double perovskite NiMnIn<sub>2</sub>O<sub>6</sub>, (010) surface
functional: ML-r²SCAN+U
surface formation energy: 1.53 J/m²

triclinic Sn<sub>3</sub>Ge<sub>2</sub> in P-1, (1-23) surface
functional: ML-DFT (r2SCAN)
surface formation energy: 0.74 J/m²

rhombohedral LaPdCuGa in R3m, (11-20) surface
functional: ML-DFT (r2SCAN)
surface formation energy: 1.15 J/m²

tetragonal Bi<sub>10</sub>W<sub>3</sub>SO<sub>24</sub> in P4/mmm, (001) surface
functional: ML-r²SCAN+U
surface formation energy: 0.43 J/m²

tetragonal SrHfAs<sub>2</sub> in I-42d, (110) surface
functional: ML-DFT (r2SCAN)
surface formation energy: 0.65 J/m²

orthorhombic Mg<sub>2</sub>FeSi<sub>3</sub>Ni<sub>2</sub>Ru in Imma, (013) surface
functional: ML-DFT (r2SCAN)
surface formation energy: 1.74 J/m²

hexagonal HoTmO<sub>3</sub> in P6<sub>3</sub>cm, (10-10) surface
functional: ML-DFT (r2SCAN)
surface formation energy: 1.36 J/m²

monoclinic V<sub>6</sub>Ga<sub>2</sub>Fe<sub>7</sub>Ni in P2/m, (001) surface
functional: ML-DFT (r2SCAN)
surface formation energy: 2.05 J/m²

orthorhombic Sc<sub>2</sub>Rh<sub>3</sub>Sn<sub>5</sub> in Ibam, (010) surface
functional: ML-r²SCAN+rVV10
surface formation energy: 1.11 J/m²

monoclinic GaBi<sub>2</sub> in C2/m, (201) surface
functional: ML-DFT (r2SCAN)
surface formation energy: 0.27 J/m²

Lu3Sc3Si2Te4 in P-3m1, (01-12) surface
functional: ML-DFT (r2SCAN)
surface formation energy: 0.63 J/m²

TiSnBr6 in P-4m2, (110) surface
functional: ML-r²SCAN+rVV10
surface formation energy: 0.16 J/m²